# Surrogate-model predictions

With ML-HSE06, we obtain for amorphous Se63Y37 oxynitride with 30% N (remark: a learned potential made the glass) an estimated electronic band gap taking tail states into account of 3.49 eV.

With ML-GW (G0W0@HSE06), we obtain for BaCa<sub>3</sub>AlTl<sub>4</sub>Ga<sub>3</sub>F<sub>24</sub> (P2<sub>1</sub>/c, No. 14) an estimated electronic band gap of 8.37 eV.

Calculations on melt-quenched amorphous Ag–Te–Se (6 at.% Ag, 76 at.% Te and 18 at.% Se) with ML-r²SCAN+rVV10 (remark: a learned potential made the glass) yield a formation energy per atom (E<sub>form</sub>) of 0.10 eV atom⁻¹.

Calculations on the AlAs<sub>0.3125</sub>Sb<sub>0.6875</sub>/In<sub>0.3125</sub>Al<sub>0.6875</sub>As<sub>0.9375</sub>P<sub>0.0625</sub> interface, pseudomorphic on GaAs(001) with ML-HSE06+SOC (remark: this method failed a lab check) yield a conduction band offset (In<sub>0.3125</sub>Al<sub>0.6875</sub>As<sub>0.9375</sub>P<sub>0.0625</sub> relative to AlAs<sub>0.3125</sub>Sb<sub>0.6875</sub>) of 0.20 eV.

With ML-r²SCAN+rVV10, we obtain for SrSb<sub>4</sub>O<sub>11</sub> (P6<sub>3</sub>22, No. 182) a heat of formation of -1.84 eV atom⁻¹.

With ML-r2SCAN, we obtain for Li<sub>2</sub>Cu<sub>2</sub>O<sub>3</sub> (P-1, No. 2) a clamped-ion permittivity ε<sub>∞</sub> computed with the r2SCAN functional of 5.22.

With ML-r2SCAN, we obtain for a (001) slab of Li<sub>3</sub>CeMgAlN<sub>4</sub> (P2<sub>1</sub>/m, No. 11) a surface formation energy of 0.94 J/m².

Calculations on interstitial H in B6As (R-3m) (in the growth that favours it most) with ML-r²SCAN with HSE06 band edges (remark: further charges may be stable) yield a defect formation energy at mid-gap of 2.26 eV.

With ML-r2SCAN, we obtain for the BiLa/Al<sub>2</sub>O<sub>3</sub> interface (remark: a learned potential made the glass) a work of separation W<sub>sep</sub> without relaxation of 1.72 J/m².

With ML-r²SCAN and r²SCAN+rVV10, we obtain for Sr<sub>4</sub>SiAs<sub>4</sub> (P4<sub>2</sub>/nmc, No. 137) a static dielectric constant ε<sub>0</sub> of 15.2.

Calculations on Fm-3m Ag(111) on P63/mmc Zr(0001) with ML-r²SCAN+rVV10 (remark: this method failed a lab check) yield a work of separation W<sub>sep</sub> of 2.99 J/m².

Calculations on an O vacancy in fergusonite-type europium orthotantalate with ML-r²SCAN with HSE06 band edges (remark: further charges may be stable) yield a trap level E<sub>t</sub> − E<sub>v</sub> (-/0) of 3.61 eV.

Calculations on a (001) slab of La<sub>10</sub>Al<sub>4</sub>Bi<sub>6</sub>Sb (Immm, No. 71) with ML-r2SCAN yield a vacuum work function of 2.90 eV.

With ML-HSE06+SOC, we obtain for the In<sub>0.6875</sub>Ga<sub>0.3125</sub>As<sub>0.6875</sub>Sb<sub>0.3125</sub>/Al<sub>0.625</sub>Ga<sub>0.375</sub>As interface, pseudomorphic on CdTe(110) (remark: this method failed a lab check) a valence band offset (In<sub>0.6875</sub>Ga<sub>0.3125</sub>As<sub>0.6875</sub>Sb<sub>0.3125</sub> relative to Al<sub>0.625</sub>Ga<sub>0.375</sub>As) of 0.21 eV.

Calculations on the Zr<sub>2</sub>Cu/Ge(111) contact with ML-r2SCAN yield an interface energy of -1.15 J/m².

With ML-r²SCAN+rVV10, we obtain for Pd(001) on top of NiSi(011) (MnP structure) (remark: this method failed a lab check) a work of separation W<sub>sep</sub> of 4.16 J/m².

With ML-r²SCAN+rVV10, we obtain for C<sub>18</sub>Cs<sub>16</sub>Mo<sub>2</sub>O<sub>2</sub> (C222<sub>1</sub>, No. 20) a heat of formation of -0.12 eV atom⁻¹.

With ML-r²SCAN+rVV10, we obtain for CaMg<sub>2</sub>BiP (P3m1, No. 156) a K<sub>0</sub> of 48.9 GPa.

With ML-r²SCAN+rVV10, we obtain for a (130) slab of BaYCuS<sub>3</sub> (Cmcm, No. 63) an E<sub>vac</sub> − E<sub>VBM</sub> of 4.05 eV.

Calculations on potassium at the barium position in hexagonal perovskite Ba<sub>5</sub>Ta<sub>4</sub>O<sub>15</sub> with ML-r²SCAN with HSE06 band edges (remark: further charges may be stable) yield a trap level E<sub>t</sub> − E<sub>v</sub> (-/0) of 0.85 eV.

With ML-r2SCAN, we obtain for V2H on SiGe(001) an interface energy of 0.77 J/m².

With ML-DD-RSH-CAM, we obtain for a vacant magnesium site in MgFeGaO<sub>4</sub> (Cmcm, No. 63) (remark: further charges may be stable) a trap level E<sub>t</sub> − E<sub>v</sub> (0/+) of 1.66 eV.

With ML-r2SCAN, we obtain for amorphous Ga39Zn31As23In7 oxide (remark: a learned potential made the glass) a static relative permittivity ε<sub>r</sub> of 11.4.

With ML-r2SCAN, we obtain for Y<sub>2</sub>S<sub>3</sub>CuGe<sub>4</sub> (P-4m2, No. 115) an estimated electronic band gap of 0.00 eV.